ML-r2SCAN+rVV10 predicts that melt-quenched amorphous SiO2–In2O3 (96.9 mol% SiO2, 3.1 mol% In2O3) (remark: a learned potential made the glass) has a mass density (ρ) of 2.44 g/cm3.
ML-HSE06 + spin-orbit coupling predicts that In0.1875Al0.8125As/GaAs, (001) orientation, at the in-plane lattice constant of Si0.78125Ge0.21875 (remark: this method failed a lab check) has a band offset CBM(GaAs) − CBM(In0.1875Al0.8125As) of 0.12 eV.
ML-r²SCAN gives TaBeZnN (Cm) a ΔH_f of -0.69 eV/atom.
ML-r²SCAN predicts that the (100) In3Fe4Ag9Sn2 surface (I4/mmm) has an electron work function of 4.36 eV.
ML-r²SCAN gives the (110) surface of Cu2C3As3 (P-1) a specific surface energy of 0.37 J m⁻².
ML-r2SCAN, quasi-harmonic to first order predicts that Ba4FeCo3N12 (I4/mmm) has a mean linear thermal expansion coefficient at room temperature from r2SCAN of 14.4 ×10⁻⁶ K⁻¹.
ML-r²SCAN gives Ba14AlCo7H40 (Pnma) an electron effective mass m* of 3.0 m₀.
ML-r²SCAN gives Co2Al5 (P6_3/mmc) a mean linear CTE at room temperature of 9.4 ×10⁻⁶ K⁻¹.
ML-r2SCAN+rVV10 predicts that melt-quenched amorphous SiO2–TiO2 (78 mol% SiO2, 22 mol% TiO2) (remark: a learned potential made the glass) has a mass density (ρ) of 2.42 g/cm3.
ML-r2SCAN+rVV10 with HSE06 band edges predicts that P63mc ZnO(10-10) on P63/mmc Al5C3N(0001) has a band offset VBM(ZnO) − VBM(Al5C3N) of -1.65 eV.
ML-HSE predicts that interstitial Ti in HfTiO4 (P2/c) (remark: further charges may be stable) has a trap level E_t − E_v (0/+) of 4.12 eV.
ML-r²SCAN gives CaLa2Rh4Sn3 (P3m1) an incompressibility of 89 GPa.